# Predictions of a model fitted to DFT

ML-r²SCAN gives SrPtAl₁₁ in C2/m an optical reflectivity R at 650 nm of 77 %.

ML-r²SCAN gives Hf₂PdP in P2₁/m an atomisation energy per atom including spin-orbit effects of 5.9 eV atom⁻¹.